Neural-network predictions.

Within ML-DFT-HSE06, orthorhombic AsBaEuS<sub>4</sub> (Ama2) is found to have a high-frequency dielectric constant of 5.03. Within ML-r²SCAN on a learned potential's paths, migration of the barium vacancy in tetragonal Ba<sub>2</sub>FeSn<sub>4</sub>Zn<sub>3</sub> (P-4m2) (path: the easiest) is found to have a migration energy ΔE<sub>m</sub> of 2.15 eV. Within ML-r²SCAN+U, monoclinic LaMn<sub>2</sub>O<sub>6</sub>Y (C2/m) is found to have a hole eff. mass of 1.09 m_e. rhombohedral Fe<sub>2</sub>MnNiO<sub>6</sub> (R3) was studied in ML-r²SCAN+U and HSE06, where its high-frequency dielectric constant equals 6.48. a NbH<sub>2</sub> contact to CdS(0001) was studied in ML-r²SCAN with HSE06 band edges (remark: this method failed a lab check), where its n-type barrier height equals 0.05 eV. Within ML-DFT-r2SCAN, hexagonal B<sub>8</sub>NTi<sub>2</sub>Zr<sub>3</sub> (P-6m2) is found to have a resistivity ρ at 300 K of 11.2 uOhm cm. Within ML-DFT-r2SCAN, the (021) orthorhombic In<sub>5</sub>Ti<sub>6</sub>Zn surface (Cmmm) is found to have a work function of 4.09 eV. amorphous Te<sub>0.78</sub>Ge<sub>0.22</sub> was studied in ML-r²SCAN+D3 (remark: a learned potential made the glass), where its ΔE<sub>form</sub> equals 0.08 eV per atom. Within ML-DFT-r2SCAN, CaCe2Bi3IrO10 (Cmmm) is found to have a plasma frequency of 1.15 eV. monoclinic NaO<sub>6</sub>Si<sub>2</sub>Y (P2<sub>1</sub>/c) was studied in ML-DFT-HSE06, where its high-frequency dielectric constant equals 2.68. Within ML-r²SCAN+rVV10 with HSE06 band edges, tetragonal BaO<sub>2</sub>(001)/cubic Ge(100) is found to have a VBO (BaO<sub>2</sub> − Ge) of -1.59 eV. Within ML-r²SCAN+rVV10, amorphous Nb<sub>0.42</sub>Al<sub>0.39</sub>W<sub>0.15</sub>Zn<sub>0.04</sub>O<sub>2.12</sub> (remark: a learned potential made the glass) is found to have a Young's modulus E of 73 GPa.